Machine-learning estimates for known or invented materials:

| formula | symmetry | case | theory | remark | result |
|---|---|---|---|---|---|
| potassium rubidium lithium sulfide K₇RbLi₈S₈ | P6₃mc, hexagonal | substitutional Ni on the K site, under the most favorable growth conditions for the defect | ML-r2SCAN+rVV10 with HSE06 band edges | further charges may be stable | formation energy for EF in the middle of the band gap 1.5 eV |
| Li2CdAl4Te8 | C2/c | Sn on Cd's site, in the growth that favours it most | ML-r2SCAN+rVV10 with HSE06 band edges | further charges may be stable | formation energy for EF in the middle of the band gap 0.6 eV |
| Pb(PF₆)F | P1̄, triclinic | F-site vacancy, under the most favorable growth conditions for the defect | ML-r2SCAN+rVV10 with HSE06 band edges | further charges may be stable | formation energy for EF in the middle of the band gap 0.5 eV |
| CaGa(BO₃)F₂ | P6₃/m, hexagonal | O-site vacancy, under the most favorable growth conditions for the defect | ML-r2SCAN with HSE06 band edges | further charges may be stable | formation energy for EF in the middle of the band gap 1.9 eV |
| Sr2In2O5 | Ima2 | F on O's site, in the growth that favours it most | ML-r2SCAN with HSE06 band edges | further charges may be stable | formation energy for EF in the middle of the band gap -0.2 eV |
| ferroelectric orthorhombic hafnium oxide | - | substitutional Ta on the Hf site, under the most favorable growth conditions for the defect | ML-r2SCAN with HSE06 band edges | further charges may be stable | formation energy for EF in the middle of the band gap -0.4 eV |
| GeO2 | P42/nmc | interstitial Ge, in the growth that favours it most | ML-r2SCAN with HSE06 band edges | further charges may be stable | formation energy for EF in the middle of the band gap 2.1 eV |
| calcium gallium oxide Ca₅Ga₆O₁₄ | Cmc2₁, orthorhombic | substitutional La on the Ca site, under the most favorable growth conditions for the defect | ML-r2SCAN with HSE06 band edges | further charges may be stable | formation energy for EF in the middle of the band gap -1.0 eV |
| Cu₂Al₂Se₃Pb | C2, monoclinic | Se on the Pb site, under the most favorable growth conditions for the defect | ML-r2SCAN with HSE06 band edges | further charges may be stable | formation energy for EF in the middle of the band gap 1.7 eV |
| scandium aluminum indium nitride ScAl₃In₂N₆ | P222₁, orthorhombic | Na at an interstitial site | an ML model of the study of a defect (r2SCAN, against HSE06's band edges) | further charges may be stable | ΔHf of the defect at EF = E_VBM + Eg/2 in its most favorable growth limit 2.5 eV |
| Lu₂AlZnCrS₈ | Cm, monoclinic | substitutional P on the S site, under the most favorable growth conditions for the defect | ML-r2SCAN with HSE06 band edges | further charges may be stable | formation energy for EF in the middle of the band gap 2.0 eV |
| cadmium zinc molybdenum oxide Cd₂ZnMoO₆ | Fm3̄m, cubic | Cd-site vacancy, under the most favorable growth conditions for the defect | ML-r2SCAN with HSE06 band edges | further charges may be stable | formation energy for EF in the middle of the band gap 2.2 eV |
| Ba₃SbN | P6₃/mmc, hexagonal | Mg at an interstitial site, under the most favorable growth conditions for the defect | ML-r2SCAN+rVV10 with HSE06 band edges | further charges may be stable | formation energy for EF in the middle of the band gap 1.6 eV |
| BaAs₂O₆ | C2/c, monoclinic | substitutional N on the As site, under the most favorable growth conditions for the defect | ML-r2SCAN with HSE06 band edges | further charges may be stable | formation energy for EF in the middle of the band gap 4.8 eV |
| aluminum phosphide (AlP) | F4̄3m, cubic | substitutional In on the Al site | an ML model of the study of a defect (r2SCAN, against HSE06's band edges) | further charges may be stable | ΔHf of the defect at EF = E_VBM + Eg/2 in its most favorable growth limit 0.3 eV |
| CaThBe3N4 | Fmm2 | Be vacancy, in the growth that favours it most | ML-r2SCAN with HSE06 band edges | further charges may be stable | formation energy for EF in the middle of the band gap 2.9 eV |
| lanthanum tungsten oxide La₂W₂O₉ | P1̄, triclinic | Zn at an interstitial site | an ML model of the study of a defect (r2SCAN, against HSE06's band edges, with one trapped carrier's self-interaction removed) | further charges may be stable | ΔHf of the defect at EF = E_VBM + Eg/2 in its most favorable growth limit -1.0 eV |
| promethium titanium oxide Pm₂Ti₂O₇ | P2₁, monoclinic | O-site vacancy | an ML model of the study of a defect (r2SCAN+rVV10, against HSE06's band edges) | further charges may be stable | ΔHf of the defect at EF = E_VBM + Eg/2 in its most favorable growth limit -2.2 eV |
| magnesium mercury selenide Mg₂HgSe₃ | Cc, monoclinic | substitutional La on the Hg site, under the most favorable growth conditions for the defect | ML-r2SCAN+rVV10 with HSE06 band edges | further charges may be stable | formation energy for EF in the middle of the band gap 1.2 eV |
| BaTeS₃ | Pnma, orthorhombic | substitutional La on the Te site, under the most favorable growth conditions for the defect | ML-r2SCAN+rVV10 with HSE06 band edges | further charges may be stable | formation energy for EF in the middle of the band gap 1.5 eV |
| zinc germanium arsenide (ZnGeAs₂) | I4̄2d, tetragonal | H at an interstitial site, under the most favorable growth conditions for the defect | ML-r2SCAN with HSE06 band edges | further charges may be stable | formation energy for EF in the middle of the band gap 1.8 eV |
| lithium beryllium arsenide LiBeAs | F4̄3m, cubic | substitutional Ga on the Li site, under the most favorable growth conditions for the defect | ML-r2SCAN+rVV10 with HSE06 band edges | further charges may be stable | formation energy for EF in the middle of the band gap 2.1 eV |
| calcium hafnium oxide Ca₂HfO₄ | Pbam, orthorhombic | substitutional N on the O site | an ML model of the study of a defect (r2SCAN, against HSE06's band edges) | further charges may be stable | ΔHf of the defect at EF = E_VBM + Eg/2 in its most favorable growth limit 1.3 eV |
| SbAl3C3 | P63/mmc | interstitial Al, in the growth that favours it most | ML-r2SCAN with HSE06 band edges | further charges may be stable | formation energy for EF in the middle of the band gap 3.2 eV |